## Li24Nb7VO32 (Cm), at 300 kelvin
ML-r2SCAN results
anharmonic linewidth/frequency (heat-capacity-weighted, %): 4.57

## RbMgF3 (Pm-3m), at 300 kelvin
ML-r2SCAN results
anharmonic linewidth/frequency (heat-capacity-weighted, %): 2.29

## K2Li2CeO4 (C2/m), at 300 kelvin
ML-r2SCAN results
anharmonic linewidth/frequency (heat-capacity-weighted, %): 3.96

## Cu2CoScO5 (C2/c), at 300 kelvin
ML-r2SCAN+U results
anharmonic linewidth/frequency (heat-capacity-weighted, %): 1.60

## Ca2TiSnO6 (P31c), at 300 kelvin
ML-r2SCAN results
anharmonic linewidth/frequency (heat-capacity-weighted, %): 3.19

## RbHf2AlS7 (Fddd), at 300 kelvin
ML-r2SCAN+rVV10 results
anharmonic linewidth/frequency (heat-capacity-weighted, %): 2.54

## BaSrMgP2 (P-1), at 300 kelvin
ML-r2SCAN+rVV10 results
anharmonic linewidth/frequency (heat-capacity-weighted, %): 1.87

## CaZn3Se4 (Pmn2_1), at 300 kelvin
ML-r2SCAN results
anharmonic linewidth/frequency (heat-capacity-weighted, %): 1.90

## BaSe3 (Pc), at 300 K
ML-r2SCAN+rVV10 results
anharmonic linewidth/frequency (heat-capacity-weighted, %): 5.99

## CrGa2MoO6 (C2/c), at 300 kelvin
ML-r2SCAN+U results
anharmonic linewidth/frequency (heat-capacity-weighted, %): 0.76

## In3BiO6 (Cmc21), at 300 K
ML-r2SCAN results
anharmonic linewidth/frequency (heat-capacity-weighted, %): 4.59

## Lu3WO6(BO3) (P63), at 300 K
ML-r2SCAN results
anharmonic linewidth/frequency (heat-capacity-weighted, %): 2.45

## BiAlSCl4 (I-4), at 300 kelvin
ML-r2SCAN+rVV10 results
anharmonic linewidth/frequency (heat-capacity-weighted, %): 6.57

## KNiH3 (P2_1/c), at 300 kelvin
ML-r2SCAN results
anharmonic linewidth/frequency (heat-capacity-weighted, %): 3.22

## Li4Y3SbS8 (R-3m), at 300 kelvin
ML-r2SCAN results
anharmonic linewidth/frequency (heat-capacity-weighted, %): 7.16

## Ca2MgO3 (C2/c), at 300 kelvin
ML-r2SCAN results
anharmonic linewidth/frequency (heat-capacity-weighted, %): 3.00

## ScV3(PO4)6 (R3), at 300 K
ML-r2SCAN results
anharmonic linewidth/frequency (heat-capacity-weighted, %): 3.68

## Er2Cu(SO4)2(TeO3)2 (P-1), at 300 kelvin
ML-r2SCAN results
anharmonic linewidth/frequency (heat-capacity-weighted, %): 2.47

## InErF6 (R-3), at 300 kelvin
ML-r2SCAN results
anharmonic linewidth/frequency (heat-capacity-weighted, %): 5.21

## MnGeO4 (P2/c), at 300 kelvin
ML-r2SCAN results
anharmonic linewidth/frequency (heat-capacity-weighted, %): 0.74

## CsMgScCl6 (R3m), at 300 kelvin
ML-r2SCAN+rVV10 results
anharmonic linewidth/frequency (heat-capacity-weighted, %): 5.42

## LiMg5SbSe2S5 (Pc), at 300 K
ML-r2SCAN results
anharmonic linewidth/frequency (heat-capacity-weighted, %): 1.77

## Ca2SrB6O12 (R-3c), at 300 kelvin
ML-r2SCAN results
anharmonic linewidth/frequency (heat-capacity-weighted, %): 5.31

## LaSc3(BO3)4 (R32), at 300 kelvin
ML-r2SCAN results
anharmonic linewidth/frequency (heat-capacity-weighted, %): 2.85

## Be2MgGeSe4 (Pmn21), at 300 K
ML-r2SCAN results
anharmonic linewidth/frequency (heat-capacity-weighted, %): 0.91

## RbMgTmCl6 (P1), at 300 K
ML-r2SCAN+rVV10 results
anharmonic linewidth/frequency (heat-capacity-weighted, %): 5.59

## AsVO5 (P2_12_12_1), at 300 kelvin
ML-r2SCAN results
anharmonic linewidth/frequency (heat-capacity-weighted, %): 2.00

## MgPtF6 (P-31c), at 300 K
ML-r2SCAN results
anharmonic linewidth/frequency (heat-capacity-weighted, %): 1.87

## Na2SiO3 (Cmc2_1), at 300 kelvin
ML-r2SCAN results
anharmonic linewidth/frequency (heat-capacity-weighted, %): 2.22

## CoSeF (P3m1), at 300 kelvin
ML-r2SCAN+rVV10 results
anharmonic linewidth/frequency (heat-capacity-weighted, %): 1.88

## LiCrP2Se6 (C2), at 300 K
ML-r2SCAN+rVV10 results
anharmonic linewidth/frequency (heat-capacity-weighted, %): 3.18

## La3Si4AgTe7S7 (C2/c), at 300 K
ML-r2SCAN+rVV10 results
anharmonic linewidth/frequency (heat-capacity-weighted, %): 3.61